Surrogate-model predictions

Compound  Symmetry  Case  Functional  Remark  Result
diamond-cubic Ge  -  complex of an I atom occupying a Ge site and Sn substituting for Ge  estimated HSE06  -  pair binding energy for a Fermi level at the conduction band's bottom 0.22 eV
HfZrO4  Pc  zirconium at an oxygen site beside an As_Zr substitution, an ordered alloy  ML-estimated HSE06  -  defect-pair binding energy for As_Zr(+1) + Zr_O(+2) → As_Zr–Zr_O(+3) 2.75 eV
monoclinic HfO2  P21/c  Cd substituting for Hf immediately neighbouring Sc at a site normally held by Hf  surrogate HSE06  -  binding energy associated with Cd_Hf(+1) + Sc_Hf(+1) → Cd_Hf–Sc_Hf(+2) 0.49 eV
wurtzite AlN  -  Ca at a site normally held by Al and a single Na interstitial side by side  ML-HSE06  shallow levels aren't counted  ε(+1/0) above the valence band maximum 0.65 eV